Surrogate-model predictions for materials that may not exist (not calculations):

## monolayer h-BN/RhTe<sub>2</sub> interface
ML-r2SCAN+rVV10 with HSE06 band edges results
remark: this method failed a lab check
electron barrier: 3.83 eV